Estimated by a model fitted to DFT

Formula & Symmetry & System & Functional & Remark & Result \\
\hline
baddeleyite-type HfO$_2$ & - & complex of substitutional Be on the Hf site and substitutional Fe on the Hf site & ML-HSE06 & - & E$_b$ ((Be$_{Hf}$-Fe$_{Hf}$)$^{-2}$ formed from Be$_{Hf}^{-1}$ + Fe$_{Hf}^{-1}$, energy cost of separating the pair) 0.42 eV \\
alpha-Al$_2$O$_3$ & R$\bar{3}$c & complex of substitutional Ca on the Al site and substitutional Zn on the Al site & surrogate HSE06 & - & E$_b$ ((Ca$_{Al}$-Zn$_{Al}$)$^{+1}$ formed from Ca$_{Al}^{+1}$ + Zn$_{Al}^{0}$, energy cost of separating the pair) 0.61 eV \\
bixbyite In2O3 & Ia-3 & Si on In's site next to interstitial Ni & ML-estimated HSE06 & shallow levels aren't counted & (+3/+2) defect level above the top of the valence band 1.83 eV \\
GaP & - & interstitial vanadium diffusion, doubly positive & ML-predicted r²SCAN & - & migration barrier 1.51 eV \\
Si & - & complex of the C interstitial and the Ni interstitial & ML-estimated HSE06 & shallow levels aren't counted & (0/-1) defect level above the top of the valence band 0.98 eV \\
4H-CSi & P6$_3$mc & complex of substitutional Sn on the C site and the K interstitial & surrogate HSE06 & shallow levels aren't counted & (+2/+1) defect level above the top of the valence band 0.28 eV \\
monoclinic O$_2$Zr & P2$_1$/c & complex of substitutional Nb on the Zr site and substitutional Sn on the Zr site & ML-HSE06 & shallow levels aren't counted & (0/-1) defect level below the bottom of the conduction band 1.08 eV \\
rutile O$_2$Sn & - & complex of substitutional Sb on the Sn site and the Cu interstitial & ML-HSE06 & - & E$_b$ ((Sb$_{Sn}$-Cu$_{i}$)$^{+3}$ formed from Sb$_{Sn}^{+1}$ + Cu$_{i}^{+2}$, energy cost of separating the pair) -0.8 eV \\